Rough figures, taken from calculations and perturbed at random

According to approximate DFT (r2SCAN), interstitial Br (Br_i) diffusion in anatase O2Ti (singly negative) has a migration barrier (within the (0 0 1) plane) of 1.47 eV.
According to approximate DFT (r2SCAN), migration of the Cl_O–V_O pair in zircon-type O4SiZr (singly positive) (remark: At the highest saddle the closed shell isn't the lowest electronic state) has a migration barrier (in all three dimensions) of 4.33 eV.
According to approximate DFT (r2SCAN), interstitial Sn (Sn_i) diffusion in bulk 2H-Se2W (doubly positive) (remark: r2SCAN's barrier changed by -0.26 eV from the smaller supercell to the larger, so it may not be converged in the cell's size) has a migration barrier (within the (0 0 1) plane) of 1.46 eV.
According to approximate DFT (r2SCAN), interstitial P (P_i) diffusion in α-quartz GeO2 (net charge +5) has a migration barrier (along [0 0 1]) of 2.46 eV.
At the approximate hybrid DFT (HSE06) level, interstitial Ar (Ar_i) diffusion in bixbyite In2O3 (net charge 0) shows a migration barrier (in all three dimensions) of 2.46 eV.
According to approximate hybrid DFT (HSE06), interstitial Co (Co_i) diffusion in zinc blende AsB (singly positive, unpaired electrons: 2) has a migration barrier (in all three dimensions) of 1.72 eV.
According to approximate hybrid DFT (HSE06), migration of the S_O–V_O pair in β-Ga2O3 (doubly positive) has a migration barrier (along [0 1 0]) of 2.09 eV.
According to approximate hybrid DFT (HSE06), interstitial Pd (Pd_i) diffusion in α-quartz O2Si (singly positive, unpaired electrons: 1) has a migration barrier (along [0 0 1]) of 0.05 eV.
According to approximate DFT (r2SCAN), migration of the Ge_Ta–V_Ta pair in rock salt CTa (remark: The lowest form has the vacancy as far from the guest as the definition allows, so they may repel, and be kept together only by the definition) has a migration barrier (in all three dimensions) of 4.57 eV.
According to approximate DFT (r2SCAN), interstitial B (B_i) diffusion in bulk 2H-S2W (singly negative) has a migration barrier (within the (0 0 1) plane) of 0.95 eV.
According to approximate hybrid DFT (HSE06), K migration by the interstitial mechanism in InP (F-43m) (zinc-blende, charge +1) has a migration barrier (in all three dimensions) of 1.18 eV.
According to approximate DFT (r2SCAN), interstitial Pd (Pd_i) diffusion in 4H-CSi (net charge 0) has a migration barrier (within the (0 0 1) plane) of 0.38 eV.
At the approximate DFT (r2SCAN) level, migration of the Ag_Ti–V_Ti pair in rock salt CTi (remark: The search reached its limit of time before it had tried every likely hop, so a lower path is likelier than usual; The C atoms round a vacancy of Ti can bond to each other in many ways, of which a search meets only some) shows a migration barrier (in all three dimensions) of 5.51 eV.
At the approximate hybrid DFT (HSE06) level, interstitial B (B_i) diffusion in monoclinic HfO2 (triply positive) shows a migration barrier (along [0 0 1]) of 0.76 eV.
According to approximate DFT (r2SCAN), interstitial Zn (Zn_i) diffusion in fluorite-type CaF2 (doubly positive) has a migration barrier (in all three dimensions) of 2.2 eV.
At the approximate DFT (r2SCAN) level, interstitial Ar (Ar_i) diffusion in rock salt MgO (net charge 0) shows a migration barrier (in all three dimensions) of 0.56 eV.